* Be4MoN4 [P63mc], (10-10) surface: ML-r2SCAN ionisation energy 4.0 eV
* melt-quenched amorphous Se-Sb-Ge (23 at.% Sb and 20 at.% Ge, balance Se): ML-r2SCAN with HSE06's shift (remark: a learned potential made the glass; this method failed a lab check) estimated Eg (Tauc) 1.2 eV
* HgCd2O3 [R-3m], point defect Hg_Cd: ML-DD-RSH-CAM (remark: further charges may be stable) (+/0) thermodynamic transition level above the valence band edge 0.7 eV
* RbPb2I5 [I4/mcm], (100) surface: ML-r2SCAN+rVV10 γ_surf 0.2 J m⁻²
* ReRuPt12Zn2 [Ibam]: ML-r2SCAN estimated band gap 0.0 eV
* PdCu2Mn6 [Imma], neutral Mn vacancy, Mn-rich: ML-r2SCAN+rVV10 ΔEf 1.3 eV
* InAs0.125P0.875/Si0.125Ge0.75Sn0.125 on Ge(110): ML-HSE06 + SOC (remark: this method failed a lab check) VBO (InAs0.125P0.875 − Si0.125Ge0.75Sn0.125) -0.8 eV
* SrAg4In6 [P-6m2], Sr vacancy (Va_Sr) diffusion, path: the easiest: ML-r2SCAN on a learned potential's paths E_mig 2.5 eV
* Fm-3m ScAs(100) on Cmcm MgTi2O5(001): ML-r2SCAN+rVV10 with HSE06 band edges (remark: this method failed a lab check) n-type Schottky barrier 0.8 eV
* Ba4Sn3O10 [I4/mmm]: ML-r2SCAN+rVV10 shear modulus 77 GPa
* Li2SrCoV2O8 [P-3], at a temperature of 300 K: ML-r2SCAN+U monoisotopic lattice thermal conductivity 3.2 W/(m·K)
* Sr3Ca2O5 [P2_1/m]: ML-r2SCAN estimated band gap 3.8 eV